Within ML-HSE06 + spin-orbit coupling, the SiGe (75% Ge)/SiGe (40.625% Ge) heterojunction on a (001) Si0.25Ge0.75 substrate (remark: this method failed a lab check) is found to have a conduction-band offset (Si0.59375Ge0.40625 minus Si0.25Ge0.75) of -0.35 eV.

Within ML-HSE06 + spin-orbit coupling, the CdSTe (31.25% Te)/GaSb heterojunction on a (001) InAs substrate (remark: this method failed a lab check) is found to have a conduction-band offset (GaSb minus CdS0.6875Te0.3125) of 0.53 eV.

Within ML-HSE06 + spin-orbit coupling, the SiSn (6.25% Sn)/ZnSTe (31.25% Te) heterojunction on a (001) Si0.21875Ge0.78125 substrate (remark: this method failed a lab check) is found to have a conduction-band offset (ZnS0.6875Te0.3125 minus Si0.9375Sn0.0625) of 0.54 eV.

the In0.0625Al0.6875Ga0.25As/InAlAs (43.75% In) heterojunction on a (001) In0.375Al0.625As substrate was studied in ML-HSE06 + spin-orbit coupling (remark: this method failed a lab check), where its conduction-band offset (In0.4375Al0.5625As minus In0.0625Al0.6875Ga0.25As) equals -0.14 eV.

Within ML-HSE06 + spin-orbit coupling, the InAlN (37.5% In)/In0.125Al0.5625Ga0.3125N heterojunction on a (0001) GaN substrate (remark: this method failed a lab check) is found to have a conduction-band offset (In0.125Al0.5625Ga0.3125N minus In0.375Al0.625N) of 0.67 eV.

the In0.125Ga0.875As0.4375P0.5625/Al0.1875Ga0.8125As0.8125P0.1875 heterojunction on a (110) GaAs substrate was studied in ML-HSE06 + spin-orbit coupling (remark: this method failed a lab check), where its conduction-band offset (Al0.1875Ga0.8125As0.8125P0.1875 minus In0.125Ga0.875As0.4375P0.5625) equals 0.08 eV.

Within ML-HSE06 + spin-orbit coupling, the AlAs/InGaP (37.5% In) heterojunction on a (001) GaAs substrate (remark: this method failed a lab check) is found to have a conduction-band offset (In0.375Ga0.625P minus AlAs) of 0.11 eV.

InAs/Zn0.375Mg0.625Te on Al0.4375Ga0.5625Sb(001) was studied in ML-HSE06 + spin-orbit coupling (remark: this method failed a lab check), where its conduction-band offset (Zn0.375Mg0.625Te minus InAs) equals 1.72 eV.

Within ML-HSE06 + spin-orbit coupling, the GaAsSb (68.75% Sb)/AlAs heterojunction on a (110) In0.125Ga0.875P substrate (remark: this method failed a lab check) is found to have a conduction-band offset (AlAs minus GaAs0.3125Sb0.6875) of -0.02 eV.

Within ML-HSE06 + spin-orbit coupling, AlAs/Hg0.25Cd0.75S0.4375Se0.5625 on InP(001) (remark: this method failed a lab check) is found to have a conduction-band offset (Hg0.25Cd0.75S0.4375Se0.5625 minus AlAs) of -1.03 eV.

the CdMgTe (68.75% Cd)/MgSTe (62.5% Te) heterojunction on a (110) CdTe substrate was studied in ML-HSE06 + spin-orbit coupling (remark: this method failed a lab check), where its conduction-band offset (MgS0.375Te0.625 minus Cd0.6875Mg0.3125Te) equals 0.14 eV.

the In0.1875Al0.125Ga0.6875As/In0.125Al0.6875Ga0.1875As0.875P0.125 heterojunction on a (001) InP substrate was studied in ML-HSE06 + spin-orbit coupling (remark: this method failed a lab check), where its conduction-band offset (In0.125Al0.6875Ga0.1875As0.875P0.125 minus In0.1875Al0.125Ga0.6875As) equals 0.49 eV.

Within ML-HSE06 + spin-orbit coupling, the InGaAs (12.5% In)/In0.5Al0.3125Ga0.1875P heterojunction on a (001) GaAs substrate (remark: this method failed a lab check) is found to have a conduction-band offset (In0.5Al0.3125Ga0.1875P minus In0.125Ga0.875As) of 0.40 eV.

the In0.6875Ga0.3125As0.875Sb0.125/InAlSb (6.25% In) heterojunction on a (001) InAs substrate was studied in ML-HSE06 + spin-orbit coupling (remark: this method failed a lab check), where its conduction-band offset (In0.0625Al0.9375Sb minus In0.6875Ga0.3125As0.875Sb0.125) equals 1.32 eV.

the CdTe/InAs0.4375P0.375Sb0.1875 heterojunction on a (001) Zn0.5625Mg0.4375Te substrate was studied in ML-HSE06 + spin-orbit coupling (remark: this method failed a lab check), where its conduction-band offset (InAs0.4375P0.375Sb0.1875 minus CdTe) equals -0.88 eV.

In0.5Ga0.5As0.9375Sb0.0625/In0.4375Ga0.5625As0.8125P0.125Sb0.0625 on InP(110) was studied in ML-HSE06 + spin-orbit coupling (remark: this method failed a lab check), where its conduction-band offset (In0.4375Ga0.5625As0.8125P0.125Sb0.0625 minus In0.5Ga0.5As0.9375Sb0.0625) equals 0.03 eV.

Within ML-HSE06 + spin-orbit coupling, the InGaAs (75% In)/CdSSe (93.75% Se) heterojunction on a (001) InAs substrate (remark: this method failed a lab check) is found to have a conduction-band offset (CdS0.0625Se0.9375 minus In0.75Ga0.25As) of 0.28 eV.

the ZnMgSe (93.75% Zn)/InAlAs (6.25% In) heterojunction on a (110) ZnS0.4375Se0.5625 substrate was studied in ML-HSE06 + spin-orbit coupling (remark: this method failed a lab check), where its conduction-band offset (In0.0625Al0.9375As minus Zn0.9375Mg0.0625Se) equals -0.18 eV.

Within ML-HSE06 + spin-orbit coupling, In0.125Al0.875As0.375P0.625/Al0.8125Ga0.1875As on AlAs(001) (remark: this method failed a lab check) is found to have a conduction-band offset (Al0.8125Ga0.1875As minus In0.125Al0.875As0.375P0.625) of 0.28 eV.

the GaSb/Al0.25Ga0.75As0.3125Sb0.6875 heterojunction on a (001) InP substrate was studied in ML-HSE06 + spin-orbit coupling (remark: this method failed a lab check), where its conduction-band offset (Al0.25Ga0.75As0.3125Sb0.6875 minus GaSb) equals -0.07 eV.

the InGaAs (87.5% In)/In0.5625Al0.1875Ga0.25As heterojunction on a (001) InP substrate was studied in ML-HSE06 + spin-orbit coupling (remark: this method failed a lab check), where its conduction-band offset (In0.5625Al0.1875Ga0.25As minus In0.875Ga0.125As) equals 0.31 eV.

the GaAsP (68.75% P)/GaP heterojunction on a (001) Al0.5625Ga0.4375P substrate was studied in ML-HSE06 + spin-orbit coupling (remark: this method failed a lab check), where its conduction-band offset (GaP minus GaAs0.3125P0.6875) equals -0.04 eV.

the SiGe (25% Ge)/SiGe (6.25% Ge) heterojunction on a (110) Ge substrate was studied in ML-HSE06 + spin-orbit coupling (remark: this method failed a lab check), where its conduction-band offset (Si0.9375Ge0.0625 minus Si0.75Ge0.25) equals -0.11 eV.

the In0.5625Ga0.4375As0.3125P0.6875/InP heterojunction on a (001) GaSb substrate was studied in ML-HSE06 + spin-orbit coupling (remark: this method failed a lab check), where its conduction-band offset (InP minus In0.5625Ga0.4375As0.3125P0.6875) equals 0.10 eV.